## ZrMnNiIn₅ [P1̄]
ML-r²SCAN results
shear modulus: 38.0 GPa

## CuPdTe₃ [C2/m]
ML-r2SCAN+rVV10 results
shear modulus: 20.2 GPa